compound  space group  system  functional  surface energy σ [J/m²]
Ba₉Ti₃Ir₆O₃₁  C2/m, no. 12  (111) surface  ML-r²SCAN  0.93
CsCeSe₂  R3̄m, no. 166  (101̄4) surface  ML-r²SCAN  0.31
KNa2YBr6  R3  (11-20) surface  ML-r2SCAN+rVV10  0.27
ZrPtZn  Cmcm, no. 63  (001) surface  ML-r²SCAN  1.74